Estimates for ideal, clean interfaces

| Compound | Method | Work per unit area to separate the interface into two free surfaces [J m-2] |
|---|---|---|
| Fm-3m K2Te(110) on P-1 Nb2Se9(001) | ML-predicted r²SCAN+rVV10 | 0.36 |